Calculated results with some random noise added

1. polar orthorhombic HfO2, complex of a La atom occupying a Hf site and a N_O substitution: approximate HSE06 (remark: La_Hf–N_O(+4) has rearranged away from the named sites; La_Hf–N_O(+4) may not be converged; the host may rearrange around N_O(+5); N_O(+5) may not be converged) complex binding energy for total charge +4 2.1 eV